Neural-network predictions for real and hypothetical materials (not calculations):

formula; symmetry; theory; hole density-of-states effective mass [m₀]
Tl4HF3; Pm-3m; ML-r2SCAN+rVV10; 1.04
ordered Rb0.5Li0.5Hf2BiO6; P2_1/c; ML-r2SCAN+U; 6.4
Lu2CuTi2O8; P2_1/c; ML-r²SCAN; 9.1
C14H9La3O3; P2_1; ML-r2SCAN+rVV10; 6.0
TlCoAsF6; P3; ML-r2SCAN+U; 11.8
Cd4Ga4SbPSe13; P2_1; ML-r2SCAN+rVV10; 3.67
ordered Mg0.2Cd0.4Zn0.4S; I-4m2; ML-r²SCAN; 2.02
Rb4LaSm3S8; R-3m; ML-r2SCAN+rVV10; 2.40
CsTaAl5Cu3Se12; Cmmm; ML-r²SCAN; 2.69
C17H16N2O4S; P-1; ML-r2SCAN+rVV10; 8.3
FePoCl6; Amm2; ML-r2SCAN+U+rVV10; 9.9
ZnBeS2; Pmc21; ML-r²SCAN; 1.21
Mn4Fe6O15; C2/c; ML-r2SCAN+U; 6.8
Sr2Sc2O5; Pnma; ML-r²SCAN; 2.35
SrLa3Zn2Cr2O12; C2; ML-r2SCAN+U; 5.9
ZnCrO3; P-1; ML-r2SCAN+U; 3.11